{"formula": "Mn1 Ni1 O6 Sr3", "sg": "R-3c, rhombohedral", "case": "paired Ni-on-Mn and Mn-on-Ni antisites, charge: 0", "xc": "ML-r2SCAN+U", "close anti-site pair energy [eV]": 1.5}
{"formula": "strontium titanium trioxide", "sg": "P2/m, monoclinic", "case": "paired Sr-on-Ti and Ti-on-Sr antisites, charge: 0", "xc": "ML-DFT-r2SCAN", "close anti-site pair energy [eV]": 4.5}
{"formula": "Nd2 O16 Pr1 Y7", "sg": "I212121, orthorhombic", "case": "paired Pr-on-Y and Y-on-Pr antisites, charge: 0", "xc": "ML-DFT-r2SCAN", "close anti-site pair energy [eV]": -0.2}
{"formula": "Al2 Bi1 O6 Y1", "sg": "P21/m, monoclinic", "case": "paired Bi-on-Y and Y-on-Bi antisites, charge: 0", "xc": "ML-DFT-r2SCAN", "close anti-site pair energy [eV]": 0.8}